{"formula": "Zn0.75Cd0.25S0.8125Te0.1875/In0.3125Al0.375Ga0.3125As0.8125P0.1875 interface, pseudomorphic on GaAs(001)", "xc": "ML-HSE06 + spin-orbit coupling", "predicted E_g(In0.3125Al0.375Ga0.3125As0.8125P0.1875) [eV]": 1.6}
{"formula": "Ba2SrSn2Sb4", "sg": "C2/m", "xc": "ML-r²SCAN+rVV10", "absorptive part of the interband relative permittivity at 1.25 eV": 11}
{"formula": "Cr6InS4", "sg": "Cmcm", "xc": "ML-r2SCAN meta-GGA", "absorptive part of the interband relative permittivity at 1 eV": 21}
{"formula": "In4Mo3Pt", "sg": "P-62m", "xc": "ML-r2SCAN meta-GGA", "absorption cross section per unit volume of a small sphere in water from 700 to 1350 nm [μm²/μm³]": 4.2}
{"formula": "Ca2Al4Si3Bi", "sg": "P-4m2", "xc": "ML-r2SCAN meta-GGA", "maximum plasma frequency [eV]": 6.4}
{"formula": "Ba2EuGe3Mg3", "sg": "P4_2/mcm", "xc": "ML-r2SCAN meta-GGA", "Young's modulus [GPa]": 71}
{"formula": "AgO6ScSr2", "sg": "P2_1/c", "case": "at 300 K", "xc": "ML-r2SCAN meta-GGA", "phonon thermal conductivity parallel to c [W m-1 K-1]": 3.5}
{"formula": "CuMgRh", "sg": "Imma", "xc": "ML-r2SCAN meta-GGA", "elastic stiffness constant C11 [GPa]": 208}
{"formula": "AlC5CrHf8", "sg": "I4/m", "xc": "ML-r2SCAN meta-GGA", "vib. free energy (1000 K) [meV/atom]": -286}
{"formula": "GeOZn3", "sg": "Pnma", "xc": "ML-r²SCAN+rVV10", "volume per atom [A^3/atom]": 15}
{"formula": "Sc3RhGaAl2Mg2", "sg": "Amm2", "xc": "ML-r2SCAN meta-GGA", "electronic DOS g(E_F) [per eV per atom]": 0.56}
{"formula": "Ag2Ba2Sn4SrZn", "sg": "P-4m2", "xc": "ML-r2SCAN meta-GGA", "absorptive part of the interband relative permittivity at 2 eV": 15}